crystal	space group	method	transverse sound speed [km/s]
AlMnPd6	P4/mmm	ML-r²SCAN	2.24
Na15Ti3Co2H10O30	P21	ML-r²SCAN	3.22
Y2Co2Se	P63/mmc	ML-r²SCAN	2.75
Pt2NiMg6Ca3	P-62m	ML-r²SCAN	2.22
Ba2F2O7	Cm	ML-r²SCAN	1.92
ScBi2Y4S	P2/m	ML-r2SCAN+rVV10	2.44
Hf4CuGe7	I-4m2	ML-r²SCAN	2.79
Cr2Ir2N	R-3m	ML-r²SCAN	3.52
Al2Sr	P42/mmc	ML-r²SCAN	3.42
La4YCuPt3	P2/m	ML-r²SCAN	1.46
NaTi8O16	P1	ML-r2SCAN+U	3.85
AuMg2BaSi	I4mm	ML-r²SCAN	2.33
PtSr2P2	C2/m	ML-r²SCAN	2.54
Cd3Se2S	P3m1	ML-r2SCAN+rVV10	1.66
Ga3Pt4Ca2Si	P-4m2	ML-r²SCAN	1.77
MgCaB2O5	P-1	ML-r2SCAN+U	4.11